At the ML-r2SCAN level, a (110) slab of orthorhombic BaSO4 (Cmcm, #63) shows a predicted gap at face of 5.93 eV.
According to ML-r2SCAN, a (100) slab of orthorhombic Zn2NiO3 (Imm2, #44) has a predicted gap at face of 0.80 eV.
According to ML-r2SCAN, a (001) slab of monoclinic Ag3VBa16TeO19 (C2/c, #15) has a predicted gap at face of 1.40 eV.
At the ML-r2SCAN+rVV10 level, a (110) slab of monoclinic SiAg2IrF10 (P2_1, #4) shows a predicted gap at face of 0.18 eV.
At the ML-r2SCAN level, a (010) slab of orthorhombic TiMnNa2S4 (Pmn2_1, #31) shows a predicted gap at face of 1.73 eV.
According to ML-r2SCAN, a (111) slab of tetragonal Cu3Ti5Sc2BaO17 (P-42m, #111) has a predicted gap at face of 0.89 eV.
At the ML-r2SCAN+U level, a (110) slab of monoclinic MoNiO4 (P2/c, #13) shows a predicted gap at face of 2.20 eV.
According to ML-r2SCAN+rVV10, the (100) surface of Rb2Se3 (Cmc21) has a predicted gap at face of 0.66 eV.
According to ML-r2SCAN+rVV10, the (130) surface of CsNd2AgTe4 (Cmcm) (remark: 4f levels left out) has a predicted gap at face of 0.97 eV.
According to ML-r2SCAN, a (131) slab of orthorhombic HfAl2O5 (Cmcm, #63) has a predicted gap at face of 4.69 eV.
At the ML-r2SCAN level, a (10-11) slab of rhombohedral MgSiO3 (R-3, #148) shows a predicted gap at face of 5.20 eV.
According to ML-r2SCAN+rVV10, the (10-2) surface of SbP3Te6 (P21/m) has a predicted gap at face of 0.40 eV.
According to ML-r2SCAN+rVV10, a (001) slab of tetragonal Zr2Mg3O7 (I4/mmm, #139) has a predicted gap at face of 3.34 eV.
At the ML-r2SCAN level, the (110) surface of K5Cl4F (I4/mmm) shows a predicted gap at face of 5.35 eV.
According to ML-r2SCAN, the (110) surface of ZnBi2O4 (C2/c) has a predicted gap at face of 2.78 eV.
According to ML-r2SCAN+U, a (101) slab of tetragonal Fe2Ca3O6 (I4/mmm, #139) has a predicted gap at face of 2.22 eV.
At the ML-r2SCAN level, a (102) slab of tetragonal Pb2ErO4Cl (P4/mmm, #123) (remark: 4f levels left out) shows a predicted gap at face of 1.34 eV.
At the ML-r2SCAN level, a (201) slab of orthorhombic VO5Sb (Pnma, #62) shows a predicted gap at face of 1.51 eV.
According to ML-r2SCAN+U, a (111) slab of cubic CoSr2AsO6 (Fm-3m, #225) has a predicted gap at face of 0.95 eV.
At the ML-r2SCAN+U level, a (11-1) slab of monoclinic FeCuLiF6 (C2/c, #15) shows a predicted gap at face of 1.21 eV.
At the ML-r2SCAN level, a (010) slab of monoclinic Cu2Dy2Li2BaO7 (P2_1/c, #14) (remark: 4f levels left out) shows a predicted gap at face of 0.54 eV.
At the ML-r2SCAN level, a (100) slab of cubic Cu7DyO12 (Im-3, #204) (remark: 4f levels left out) shows a predicted gap at face of 0.06 eV.
At the ML-r2SCAN+rVV10 level, the (111) surface of TlHgSbS3 (C2/c) shows a predicted gap at face of 1.60 eV.
At the ML-r2SCAN level, a (100) slab of monoclinic Na2CO3 (P2_1/m, #11) shows a predicted gap at face of 4.35 eV.